Estimated by a model fitted to DFT

Task: estimate the ML-predicted r2SCAN+rVV10 result for Fm-3m DyH2(111) on I-42d AgInSe2(101) (remark: this method failed a lab check: work of separation).
Answer: work per unit area to separate the interface into two free surfaces 1.36 J m-2